Estimated by a model fitted to DFT

Formula & Theory & Remark & Work of separation [J/m^2] \\
\hline
I4/mcm Mo2B(211) on I4/mcm Ta2B(211) & estimated r2SCAN+rVV10 & - & 5.69 \\
VN(100) [Fm-3m] with a ScSb(100) [Fm-3m] overlayer & estimated r2SCAN+rVV10 & - & 1.19 \\
Si(100) [Fd-3m] with a Sr4P2O(001) [I4/mmm] overlayer & estimated r2SCAN+rVV10 & - & 1.42 \\
Cmmm Nb5B6(010) on Pnma Ni2Si(101) & estimated r2SCAN+rVV10 & - & 4.57 \\
TeO2(100) [P4_12_12] with an YZn(100) [Pm-3m] overlayer & estimated r2SCAN+rVV10 & this method failed a lab check: work of separation & 5.27 \\
K3Sb(0001) [P6_3/mmc] with a ZrB2(0001) [P6/mmm] overlayer & estimated r2SCAN+rVV10 & this method failed a lab check: work of separation & 1.02 \\
Na4OI2(001) [I4/mmm] with a Hf2Si(001) [I4/mcm] overlayer & estimated r2SCAN+rVV10 & this method failed a lab check: work of separation & 0.55 \\
CaPtO3(001) [Cmcm] with a RbO(011) [Immm] overlayer & estimated r2SCAN+rVV10 & - & 0.81 \\
KPrS2(10-14) [R-3m] with a GaSb(110) [F-43m] overlayer & estimated r2SCAN+rVV10 & - & 0.4 \\
Pm-3n V3Sn(111) on Pm-3m NdZn(100) & estimated r2SCAN+rVV10 & - & 3.13 \\
Hf2N2S(0001) [P-3m1] with a WSi2(001) [I4/mmm] overlayer & estimated r2SCAN+rVV10 & this method failed a lab check: work of separation & 2.21 \\
LaPt2(110) [Fd-3m] with a Ru2Si(001) [Pnma] overlayer & estimated r2SCAN+rVV10 & - & 3.65 \\
R-3m Ti5Al2C3(0001) on Cmcm BaZnOS(010) & estimated r2SCAN+rVV10 & this method failed a lab check: work of separation & 1.7 \\
MoO2(10-1) [P2_1/c] with a CuAl2(110) [I4/mcm] overlayer & estimated r2SCAN+rVV10 & - & 2.59 \\
Pt(111)–V-terminated V2AlC(0001) interface & estimated r2SCAN+rVV10 & this method has passed no lab check, and failed one on pairs that react & 6.27 \\
CsS(011) [Immm] with a NbSe2(0001) [P6_3/mmc] overlayer & estimated r2SCAN+rVV10 & this method failed a lab check: work of separation & 0.36 \\